Formula & Space group & Theory & Estimated absorption threshold measured from the band-gap energy [eV] \\
\hline
bismuth niobium sulfide BiNbS$_4$ & C2/c & ML-r2SCAN shifted to the HSE06 gap with spin–orbit coupling & 0.112 \\
calcium manganese molybdenum oxide Ca$_2$Mn$_{15}$Mo$_2$O$_{34}$ & P$\bar{1}$ & ML-r2SCAN+U shifted to the HSE06 gap & 0.141 \\
calcium lead selenide Ca$_5$PbSe$_6$ & C2/m & ML-r2SCAN+rVV10 shifted to the HSE06 gap & 0.433 \\
SrSi2O5 & C2/c & ML-r2SCAN shifted to the HSE06 gap & 0.631 \\
NaCa$_3$SbO$_6$ & R$\bar{3}$c & ML-r2SCAN shifted to the HSE06 gap & 0.421 \\
YLuSc$_6$Te$_6$Se$_6$ & Cmc2$_1$ & ML-r2SCAN+rVV10 shifted to the HSE06 gap & 0.631 \\
PdSe$_4$S$_2$Br$_2$ & P$\bar{1}$ & ML-r2SCAN+rVV10 shifted to the HSE06 gap & 0.238 \\
Mg$_4$Cd$_4$TeSe$_7$ & P2$_1$/m & ML-r2SCAN+rVV10 shifted to the HSE06 gap & 0.234 \\
KNaPoSbBr$_3$ & P$\bar{1}$ & ML-r2SCAN+rVV10 shifted to the HSE06 gap & 0.103 \\
rubidium strontium neptunium oxide Rb$_4$SrNp$_3$O$_{12}$ & Pbam & ML-r2SCAN shifted to the HSE06 gap & 0.753 \\
Sr$_3$Ga$_2$O$_5$Br$_2$ & I4/mmm & ML-r2SCAN+U+rVV10 shifted to the HSE06 gap & 0.670 \\
thallium aluminum oxide Tl$_2$Al$_4$O$_7$ & P$\bar{1}$ & ML-r2SCAN shifted to the HSE06 gap & 0.149 \\
LuInF6 & P21/m & ML-r2SCAN shifted to the HSE06 gap & 0.276 \\
cesium potassium silver arsenide CsK$_3$Ag$_2$As$_2$ & Pm & ML-r2SCAN+rVV10 shifted to the HSE06 gap & 0.323 \\
Sr$_4$O$_2$Br$_5$ & Immm & ML-r2SCAN+rVV10 shifted to the HSE06 gap & 0.488 \\
Ce2PoF4 & R-3m & ML-r2SCAN+U shifted to the HSE06 gap & 0.081 \\
SrB2C2 & I4/mcm & ML-r2SCAN shifted to the HSE06 gap & 0.573 \\
RbK2NpCl6 & P21/c & ML-r2SCAN+U+rVV10 shifted to the HSE06 gap & 1.540 \\
strontium titanium oxide Sr$_3$Ti$_2$O$_7$ & Cmc2$_1$ & ML-r2SCAN shifted to the HSE06 gap & 0.242 \\
CsRb$_3$Cd$_2$Sn$_2$ intermetallic & Pm & ML-r2SCAN shifted to the HSE06 gap with spin–orbit coupling & 0.280 \\
Mg$_4$Si$_5$O$_{15}$ & P$\bar{1}$ & ML-r2SCAN+U shifted to the HSE06 gap & 0.303 \\
BCrAgO5 & Pbam & ML-r2SCAN+U shifted to the HSE06 gap & 0.085 \\
Si8H18N2NiS2 & Pc & ML-r2SCAN+rVV10 shifted to the HSE06 gap & 0.197 \\
rubidium gallium plutonium sulfide Rb$_4$GaPu$_3$S$_{12}$ & Fmm2 & ML-r2SCAN shifted to the HSE06 gap & 0.089 \\
C$_{12}$H$_4$Al$_2$Br$_2$Se$_4$ & C2/c & ML-r2SCAN+rVV10 shifted to the HSE06 gap & 0.125 \\
calcium magnesium hydride Ca$_2$MgH$_6$ & P$\bar{3}$m1 & ML-r2SCAN shifted to the HSE06 gap & 0.824 \\
Rb$_3$Br$_2$Cl & P$\bar{3}$m1 & ML-r2SCAN shifted to the HSE06 gap with spin–orbit coupling & 0.051 \\
SrMnPtO6 & P312 & ML-r2SCAN shifted to the HSE06 gap & 0.047 \\
Rb2CaCeSe4 & P2/m & ML-r2SCAN+rVV10 shifted to the HSE06 gap & 0.326 \\
ZnGeIrPdO$_7$ & P2$_1$/c & ML-r2SCAN shifted to the HSE06 gap & 0.060 \\
rubidium rhenium oxide Rb$_4$Re$_2$O$_9$ & P1 & ML-r2SCAN shifted to the HSE06 gap & 0.038 \\
thallium tin iodide Tl$_2$SnI$_4$ & C2/m & ML-r2SCAN shifted to the HSE06 gap with spin–orbit coupling & 0.174 \\